Estimates for ideal, clean interfaces

surrogate r2SCAN+rVV10 gives a film of orthorhombic Co₂Si(001) on cubic Au(111) an ideal work of separation of 2.88 J/m².
surrogate r2SCAN+rVV10 gives Ir(111) on ScN(001) (rock salt structure) (remark: this method failed its lab check) an ideal work of separation of 2.17 J/m².
surrogate r2SCAN+rVV10 gives a film of cubic Cu(111) on cubic TmTl(100) an ideal work of separation of 2.8 J/m².
surrogate r2SCAN+rVV10 predicts that R-3m PdCoO2(01-15) on R-3m Sr3V2O8(0001) (remark: this method failed a lab check: work of separation) has an ideal work of separation of 1 J/m².
surrogate r2SCAN+rVV10 predicts that P63/mmc Nb2GaC(0001) on R-3m RbDyO2(0001) (remark: this method failed a lab check: work of separation) has an ideal work of separation of 0.54 J/m².
surrogate r2SCAN+rVV10 predicts that a film of tetragonal MnPt(001) on cubic OsSi(110) (remark: this method failed a lab check: work of separation) has an ideal work of separation of 3.91 J/m².
surrogate r2SCAN+rVV10 predicts that a film of cubic ZrRu(110) on monoclinic Ta₂Te₃(201̄) has an ideal work of separation of 1.51 J/m².
surrogate r2SCAN+rVV10 predicts that a Pb(111) coating on MoN(0001) (remark: this method has passed no lab check, and failed one on pairs that react) has an ideal work of separation of 1.38 J/m².
surrogate r2SCAN+rVV10 predicts that a film of rhombohedral Ti₈C₅(011̄2) on cubic RuSe₂(100) (remark: this method failed a lab check: work of separation) has an ideal work of separation of 2.35 J/m².
surrogate r2SCAN+rVV10 predicts that P63/mmc Hf(0001) on Pm-3m ZrRu(110) has an ideal work of separation of 4.05 J/m².
surrogate r2SCAN+rVV10 gives P63/mmc Zr(10-11) on P-3m1 CaMg2N2(0001) (remark: this method failed a lab check: work of separation) an ideal work of separation of 1.86 J/m².
surrogate r2SCAN+rVV10 gives a film of cubic CdS(110) on cubic MgO(100) an ideal work of separation of 0.43 J/m².